NbNiC (P21/c, No. 14) / ML-PBEsol / resistivity at 300 K 52 μΩ cm